# Machine-learning estimates for materials that may not exist (not first-principles results)

| formula | space group | theory | real refractive index (589 nm) |
|---|---|---|---|
| C13F14CuN4O2Cr | P-1 | ML-r2SCAN+rVV10 shifted to the HSE06 gap | 1.69 |
| ThPbK2F8 | Pmmm | ML-r2SCAN+U shifted to the HSE06 gap | 1.59 |
| TcCs2Br5F | I4mm | ML-r2SCAN+rVV10 shifted to the HSE06 gap | 2.01 |
| SnZnLi2S4 | I-42m | ML-r2SCAN shifted to the HSE06 gap | 2.30 |
| PbKAs | Pnma | ML-r2SCAN+rVV10 shifted to the HSE06 gap | 4.02 |
| Cr4Mn3YO12 | Im-3 | ML-r2SCAN+U shifted to the HSE06 gap | 2.36 |
| YOF | P21/c | ML-r2SCAN shifted to the HSE06 gap | 1.74 |
| ordered Hf0.5Ti0.5O2 | I41md | ML-r2SCAN shifted to the HSE06 gap | 2.32 |